Machine-learning estimates, not calculations

Crystal  Symmetry  Case  Functional  Migration barrier [eV]
zinc-blende gallium antimonide  -  interstitial Be (Be<sub>i</sub>) diffusion, net charge 0  ML-predicted DFT-r2SCAN  0.68
zinc-blende ZnSe  -  Se-vacancy-assisted migration of Se-site F, triply positive  ML-DFT-HSE06  1.49
Al2O3  R-3c  Fe migration by the interstitial mechanism, corundum, charge 0  ML-predicted DFT-r2SCAN  1.97
zircon-type ZrSiO<sub>4</sub>  -  O-vacancy-assisted migration of O-site C, doubly negative  surrogate DFT-r2SCAN  3.93
tetragonal zirconium dioxide  -  interstitial Mg (Mg<sub>i</sub>) diffusion, doubly positive  ML-estimated DFT-r2SCAN  2.15
ZnO  P63mc  Cu migration by the interstitial mechanism, wurtzite, charge +2  ML-DFT-r2SCAN  0.53
rock-salt titanium mononitride  -  Ti-vacancy-assisted migration of Ti-site S  ML-DFT-r2SCAN  3.68
diamond-cubic silicon  -  interstitial C (C<sub>i</sub>) diffusion, singly negative  ML-estimated DFT-HSE06  0.57